{"formula": "YCuSe2(101) surface", "sg": "C2/m, No. 12", "case": "from the bulk band edges", "xc": "ML-hybrid DFT (HSE06)", "E_vac − E_VBM [eV]": 5.28}
{"formula": "BaSn0.25Ti0.75O3/PbZrO3 on CaZrO3(001)", "xc": "an ML model of a dielectric-dependent hybrid + spin-orbit coupling", "remark": "this method failed a lab check", "conduction band offset ΔEc (positive if lower in BaSn0.25Ti0.75O3) [eV]": 0.68}
{"formula": "AuMn/amorphous Al2O3 stack", "xc": "ML-DFT (r2SCAN)", "remark": "a learned potential made the glass", "unrelaxed W_sep [J m-2]": 0.66}
{"formula": "Zn(0001) on top of spinel-type MgAl2O4(001)", "xc": "ML-r2SCAN+rVV10 with HSE06 band edges", "n-type barrier height [eV]": 3.15}